Approximate values from a learned model for possibly hypothetical materials (not simulated directly):

amorphous Zr₀.₇₁Al₀.₂₉Ox / ML-r2SCAN+rVV10 (remark: a learned potential made the glass) / E_form -3.5 eV atom⁻¹
GaSb–In₀.₁₈₇₅Al₀.₈₁₂₅As₀.₅Sb₀.₅ heterointerface, pseudomorphic on GaSb(110) / ML-HSE06 + spin-orbit coupling (remark: this method failed a lab check) / conduction-band edge of In₀.₁₈₇₅Al₀.₈₁₂₅As₀.₅Sb₀.₅ above that of GaSb 0.2 eV
Bi25GaO39 (space group P1), Pb on Bi's site, in the growth that favours it most / ML-r2SCAN with HSE06 band edges (remark: further charges may be stable) / formation energy with the Fermi level at midgap 0.1 eV
PbSnP4N8 (space group R3m) / ML-r2SCAN+rVV10 / estimated band-gap energy 3.1 eV
LaMg2InAl (space group P4/nmm) / ML-r2SCAN meta-GGA / bulk modulus 52 GPa
trigonal RhCuSb₂ (space group P3̄m1) / ML-r2SCAN meta-GGA / electrical resistivity at 300 K 15 μΩ-cm
amorphous Al₀.₇₄Ga₀.₁₅W₀.₀₆Ge₀.₀₅Ox / ML-r2SCAN+rVV10 (remark: a learned potential made the glass) / mass density (ρ) 4.0 g cm⁻³
monoclinic Rb₆P₂TeSe₃O₄(011) surface (space group P2₁/m) / ML-r2SCAN meta-GGA / surface formation energy 0.2 J m-2
AuSe₂Cl (2L) / ML-r2SCAN+rVV10 (remark: this method failed a lab check) / work of separation 0.29 J m-2
Os(0001) on AlPO4(10−12) (berlinite structure) / ML-r2SCAN+rVV10 (remark: this method failed a lab check) / work of separation 1.0 J m-2
amorphous As–P–Se (51 at.% As, 28 at.% P and 21 at.% Se) / ML-r2SCAN+rVV10 (remark: a learned potential made the glass) / mass density (ρ) 4.2 g cm⁻³
YGe on InGaAs₂(110) / ML-r2SCAN with HSE06 band edges (remark: this method failed a lab check) / electron barrier height -0.2 eV
YSi on N-terminated diamond(100) / ML-r2SCAN with HSE06 band edges (remark: this method failed a lab check) / electron barrier height 3.4 eV
amorphous Ti₀.₅₂Bi₀.₄₈Ox / ML-r2SCAN+rVV10 (remark: a learned potential made the glass) / mass density (ρ) 6.7 g cm⁻³
C2/m NbSb2(001) on P63mc BeO(10-10) / ML-r2SCAN+rVV10 with HSE06 band edges (remark: this method failed a lab check) / electron barrier height 4.6 eV
cubic RaSiF₆ (space group F4̄3m), interstitial hydrogen atom / ML-HSE06 hybrid DFT (remark: further charges may be stable) / (+1/0) defect level above the top of the valence band 6.4 eV
IrZn–amorphous HfO₂ interface / ML-r2SCAN meta-GGA (remark: a learned potential made the glass) / unrelaxed work of adhesion 1.5 J m-2
tetragonal AgGaS₂(101)/aragonite-type LaBO₃(101) / ML-r2SCAN+rVV10 (remark: this method failed a lab check) / work of separation 0.8 J m-2
monoclinic CdHgMo₆W₆S₁₆ (space group Pm) / ML-r2SCAN meta-GGA / modulus of rigidity 30 GPa
PdSc2O4 (space group Pbcn) / ML-r2SCAN meta-GGA / estimated band-gap energy 1.5 eV
orthorhombic WTeO₆(101) surface (space group Imma) / ML-r2SCAN meta-GGA / ionization potential (IP) 7.1 eV
monoclinic Zn₈Sn₃ (space group C2/m) / ML-r2SCAN+rVV10 / modulus of rigidity 18 GPa
orthorhombic Li₃PSe₄(010) surface (space group Pmn2₁) / ML-r2SCAN meta-GGA / ionization potential (IP) 5.9 eV
RuSi(110) (caesium chloride structure) covered by Pt(001) / ML-r2SCAN+rVV10 (remark: this method failed a lab check) / work of separation 4.5 J m-2